A fitted model's guesses for materials that may not exist

compound  space group  method  formation energy [eV/atom]
Cu2TiS3  Cmc21  ML-HSE06+D3  -0.89